Calculated results with some random noise added

When the H_i-H_i complex in bulk hexagonal BN is calculated with approximate HSE06 (remark: H_i–H_i(+2) is lower with its parts further apart), the binding energy of the pair in charge state +2 is -0.85 eV.
We ran approximate HSE06 on the Fe_Ga-Ga_i complex in wurtzite GaN (remark: Fe_Ga–Ga_i(+3) has rearranged away from the named sites) and found that its binding energy at E_F = the valence band's top is 1.45 eV.
When interstitial H beside a W atom occupying a Hf site in monoclinic HfO2 (P21/c) is calculated with approximate HSE06 (remark: some electrons of W_Hf–H_i(-2) may be the host's own), the binding energy (attraction positive) for W_Hf(-1) + H_i(-1) → W_Hf–H_i(-2) is -0.61 eV.
We ran approximate HSE06 on a complex of an In_Sn substitution and indium in place of one tin atom in litharge-type SnO and found that its equilibrium binding energy at the valence band's top is 0.73 eV.
When O at an interstitial site directly beside Al occupying one Si site in 4H-SiC is calculated with approximate HSE06, the neutral binding energy is 2.02 eV.
When a single N atom replacing O in the first coordination shell of the O monovacancy in zircon-type ZrSiO4 is calculated with approximate HSE06 (remark: N_O–v_O(+4) may not be converged), the binding energy of the complex formed via N_O(+2) + v_O(+2) → N_O–v_O(+4) is -0.48 eV.
When a vacancy of O next to a vacancy of Zr in HfZrO4 (Pc) (an ordered alloy) is calculated with approximate HSE06 (remark: v_O–v_Zr(-6) may not be converged; v_Zr can rearrange into a lower defect), the energy released by the reaction v_O(-2) + v_Zr(-4) → v_O–v_Zr(-6) is -0.4 eV.
We ran approximate HSE06 on the Al_Ti-Nb_Ti pair in rutile TiO2 (remark: sensitive to the host's soft mode) and found that its binding energy at E_F = mid-gap is 0.13 eV.
When the Si_C-C_i pair in C (Fd-3m) is calculated with approximate HSE06, the energy gain upon Si_C(0) + C_i(0) → Si_C–C_i(0) is 1.15 eV.
We ran approximate HSE06 on the first-neighbour pair formed by the F-on-O substitution and the As-on-Si substitution in quartz (SiO2) (P3221) and found that its energy gain upon As_Si(-1) + F_O(+1) → As_Si–F_O(0) is 4.3 eV.
When the nearest-neighbour pair of one Y atom in place of a host Hf atom and Y on the Hf sublattice in zircon-type HfSiO4 is calculated with approximate HSE06, the stabilization energy of the pair in Y_Hf(0) + Y_Hf(0) → Y_Hf–Y_Hf(0) is 0.31 eV.
We ran approximate HSE06 on F on O's site next to Zn on Ga's site in β-Ga2O3 (C2/m) and found that its binding energy of the pair in charge state +1 is 0.34 eV.
When the nearest-neighbour pair of the Si monovacancy and a single Te atom replacing Si in silicon is calculated with approximate HSE06, the binding energy of the +1 complex is 2.52 eV.
When S at a Ge site paired with interstitial O in diamond-cubic Ge is calculated with approximate HSE06, the binding energy with pair and constituents neutral is 0.74 eV.
We ran approximate HSE06 on a F_O substitution next to substitutional Ge on the Al sublattice in α-Al2O3 (remark: some electrons of F_O–Ge_Al(-3) may be the host's own) and found that its energy released by the reaction F_O(-1) + Ge_Al(-2) → F_O–Ge_Al(-3) is 2.43 eV.
We ran approximate HSE06 on Mg on the Ga site next to a missing Ga atom in zinc-blende GaP (remark: Mg_Ga–v_Ga can rearrange into a lower defect; v_Ga can rearrange into a lower defect) and found that its reaction energy gain for Mg_Ga(-1) + v_Ga(-2) → Mg_Ga–v_Ga(-3) is -0.04 eV.